Cu3Sb [Pmmn]
functional: ML-r2SCAN meta-GGA
reflectivity at 633 nm: 64 %

Ba3Ca2Be6SiGe4 [P-6m2, #187]
functional: ML-r2SCAN meta-GGA
reflectivity at 633 nm: 40 %

PdSbS [Pmn21, #31]
functional: ML-r2SCAN meta-GGA
reflectivity at 633 nm: 47 %

Gd3Ni2B2N3 [I4/mmm]
functional: ML-r2SCAN meta-GGA
reflectivity at 633 nm: 30 %

ScLa2Ga6 [P6/mmm]
functional: ML-r2SCAN meta-GGA
reflectivity at 633 nm: 47 %

Sc2Au4GeSi3 [P-4m2, #115]
functional: ML-r2SCAN meta-GGA
reflectivity at 633 nm: 55 %

ScFeCoGe2 [I-42m, #121]
functional: ML-r2SCAN meta-GGA
reflectivity at 633 nm: 50 %

Mg3Ag6Al2 [C2/m, #12]
functional: ML-r2SCAN meta-GGA
reflectivity at 633 nm: 68 %

Sc6MoSi2 [P-62m, #189]
functional: ML-r2SCAN meta-GGA
reflectivity at 633 nm: 52 %

Sc3ZrMn8 [P1, #1]
functional: ML-r2SCAN meta-GGA
reflectivity at 633 nm: 55 %

Zn2GaCu8Ni2Pt [R3m, #160]
functional: ML-r2SCAN meta-GGA
reflectivity at 633 nm: 65 %

Ag3Cu4Zn2 [C2/m, #12]
functional: ML-r2SCAN meta-GGA
reflectivity at 633 nm: 92 %

Ta5ZrN6 [C2/m, #12]
functional: ML-r2SCAN meta-GGA
reflectivity at 633 nm: 84 %

Mg2AgAl9 [P4/mmm, #123]
functional: ML-r2SCAN meta-GGA
reflectivity at 633 nm: 85 %

Rh4SbCu3 [Pm, #6]
functional: ML-r2SCAN meta-GGA
reflectivity at 633 nm: 62 %

Mg4SnSb3Pd8 [Cmmm, #65]
functional: ML-r2SCAN meta-GGA
reflectivity at 633 nm: 53 %